Machine-learning estimates, not calculations

At the surrogate HSE06 level, an O atom at an interstitial site beside a Mg atom occupying a Mo site in 2H-MoS2 shows a binding energy at E_F = the valence band's top of 0.86 eV. At the ML-HSE06 level, a single Li interstitial directly beside the Zn_Y substitutional defect in bixbyite Y2O3 shows an equilibrium binding energy at the conduction band's bottom of 1.24 eV. According to ML-HSE06, the C_O-K_i complex in A-type La2O3 has a binding energy associated with C_O(+6) + K_i(+1) → C_O–K_i(+7) of -0.51 eV. According to ML-predicted hybrid DFT (HSE06), Sr on Al's site next to interstitial vanadium (V, which isn't a vacancy) in alpha-Al2O3 in R-3c has a binding energy E_b for Sr_Al (q = -1) + vanadiumᵢ (q = +1) -> (Sr_Al–vanadiumᵢ) (q = 0) (> 0 is attractive) of 0.76 eV.